compound & theory & result \\
\hline
Al0.625Ga0.375As/Zn0.25Cd0.625Mg0.125S on InP(001) & ML-HSE06 with spin–orbit coupling & predicted band gap E$_{g}$ of Al$_{0.625}$Ga$_{0.375}$As 1.61 eV \\
Hg0.4375Cd0.5625Se/ZnSe0.25Te0.75 on ZnTe(001) & ML-HSE06 with spin–orbit coupling & predicted band gap E$_{g}$ of Hg$_{0.4375}$Cd$_{0.5625}$Se 0.60 eV \\
In0.5625Ga0.4375As/AlAs on GaSb(110) & ML-HSE06 with spin–orbit coupling & predicted band gap E$_{g}$ of In$_{0.5625}$Ga$_{0.4375}$As 0.225 eV \\
In0.75Al0.25As0.75P0.25/InP on InP(001) & ML-HSE06 with spin–orbit coupling & predicted band gap E$_{g}$ of In$_{0.75}$Al$_{0.25}$As$_{0.75}$P$_{0.25}$ 1.12 eV \\